Learned estimates of DFT results for known or invented materials (not simulated directly).

crystal	symmetry	case	theory	IP [eV]
KSrI₃	Pnma, no. 62	(014)-oriented surface, from the bulk band edges	ML-r2SCAN+rVV10	6.50
NaCrGe₂O₆	C2/c, no. 15	(100)-oriented surface, from the bulk band edges	ML-HSE06	5.79
NiCO3	Cmmm	(111) surface, from the bulk band edges	ML-r2SCAN+U	7.20
BiFeO3	R3m	(0001) surface, from the bulk band edges	ML-HSE06	5.61
RaCu₂O₂	I4₁/amd, no. 141	(100)-oriented surface, from the bulk band edges	ML-HSE06	4.02
Rb₂Li₂SiS₄	P1̄, no. 2	(101)-oriented surface, from the bulk band edges	ML-r²SCAN	4.59
Y₂TiWO₈	C2, no. 5	(201̄)-oriented surface, from the bulk band edges	ML-HSE06	8.32
RbF	Fm3̄m, no. 225	(110)-oriented surface, from the bulk band edges	ML-HSE06	7.26
MgScGaS₄	Pnma, no. 62	(001)-oriented surface, from the bulk band edges	ML-HSE06	6.88
MgSO₃·6H₂O	R3, no. 146	(011̄2)-oriented surface, from the bulk band edges	ML-r2SCAN+rVV10	6.37
BaCu2CrS4	I222	(010) surface, from the bulk band edges	ML-r²SCAN	4.86
Ga₄HfO₈	C2/m, no. 12	(711̄)-oriented surface, from the bulk band edges	ML-r²SCAN	8.15
Zn₂SiAg₄GeTe₈	P1, no. 1	(011)-oriented surface, from the bulk band edges	ML-r²SCAN	5.15
Ra₄PtO₆	R3̄c, no. 167	(112̄0)-oriented surface, from the bulk band edges	ML-HSE06	3.40
Rb₂CdI₄	I4/mmm, no. 139	(001)-oriented surface, from the bulk band edges	ML-HSE06	5.95
Li3InO3	P-31c	(0001) surface, from the bulk band edges	ML-r²SCAN	4.59
WZrS4	Cmm2	(010) surface, from the bulk band edges	ML-HSE06	5.98
triclinic ZnMoO₄	-	(011̄)-oriented surface, from the bulk band edges	ML-r²SCAN	7.78
LiPuO₃	Pnma, no. 62	(112)-oriented surface, from the bulk band edges	ML-HSE06	7.12
ZrTiCu3Tc3O16	P-1	(10-1) surface, from the bulk band edges	ML-r²SCAN	6.06
Na₂SeO₄	Fddd, no. 70	(010)-oriented surface, from the bulk band edges	ML-HSE06	8.70
RbKTiO₃	C2/c, no. 15	(101)-oriented surface, from the bulk band edges	ML-HSE06	5.62
CaNb₂O₆	Pbam, no. 55	(120)-oriented surface, from the bulk band edges	ML-HSE06	7.70
BaLi₂S₂	Pnma, no. 62	(210)-oriented surface, from the bulk band edges	ML-r²SCAN	4.83